Task: estimate the ML-r2SCAN+rVV10 result for the MoB2(10-14)/SiC(110) [F-43m] interface.
Answer: d_min (film–substrate) 1.65 Å